ML-HSE06+SOC predicts that the AlAs0.5625Sb0.4375/Zn0.75Cd0.25Te heterojunction on a (110) InP substrate (remark: this method failed a lab check) has an electron barrier from the first layer into the second of 0.15 eV.
ML-r2SCAN+D4 gives monoclinic Ag2In5Li3S10 in P2/c a shear modulus of 31.9 GPa.
ML-DFT-r2SCAN predicts that tetragonal ZrSrO2S in P4mm has a mean electron mass of 0.67 m_e.
ML-r2SCAN+rVV10 with HSE06 band edges gives Cu2CdSiTe4 (110) [I-42m]/MoSe2 (0001) [P6_3/mmc], fit 2 a valence offset (film less substrate) of 0.50 eV.